formula  symmetry  case  method  valence band maximum below the vacuum level [eV]
iridium tetraiodide (IrI₄)  Pbca  (010) face, from the bulk band edges  ML-HSE06  6.3